formula & functional & remark & n-SBH [eV] \\
\hline
I4/mmm WSi2(001) on Ibam SiSe2(010), fit 2 & ML-r2SCAN+rVV10 with HSE06 band edges & this method failed a lab check & 0.66 \\
film of ZrSi$_{2}$(001) on GaP(110) & ML-r2SCAN+rVV10 with HSE06 band edges & this method failed a lab check & 1.12 \\
film of NiB(010) on BeO(11$\bar{2}$0) & ML-r2SCAN+rVV10 with HSE06 band edges & this method failed a lab check & 5.32 \\
film of Nd(0001) on cubic GaN(110) & ML-r2SCAN+rVV10 with HSE06 band edges & this method failed a lab check; 4f levels left out & 0.89 \\
film of ScSb(100) on Cu$_{2}$ZnSiTe$_{4}$(001) & ML-r2SCAN+rVV10 with HSE06 band edges & this method failed a lab check & 0.50 \\
film of PtIn$_{2}$(111) on InGa$_{3}$N$_{4}$(010) [wurtzite (11-20)] & ML-r2SCAN+rVV10 with HSE06 band edges & this method failed a lab check & 0.56 \\
film of β-W(100) on Si$_{3}$Ge(112) [diamond structure (110)] & ML-r2SCAN+rVV10 with HSE06 band edges & this method failed a lab check & 0.39 \\
film of Pd$_{4}$S(100) on RbMnF$_{3}$(110) & ML-r2SCAN+rVV10 with HSE06 band edges & this method failed a lab check & 3.12 \\
film of MgAg(100) on BaO$_{2}$(110) & ML-r2SCAN+rVV10 with HSE06 band edges & this method failed a lab check & 0.53 \\
film of tetragonal MoO$_{2}$(100) on RbHoS$_{2}$(10$\bar{1}$4) & ML-r2SCAN+rVV10 with HSE06 band edges & this method failed a lab check; 4f levels left out & 2.49 \\
film of Sr(10$\bar{1}$0) on Bi$_{2}$GeTe$_{4}$(0001) & ML-r2SCAN+rVV10 with HSE06 band edges & this method failed a lab check & -0.45 \\
film of Pt(111) on Cu$_{2}$CdSiSe$_{4}$(010), fit 4 & ML-r2SCAN+rVV10 with HSE06 band edges & this method failed a lab check & 0.71 \\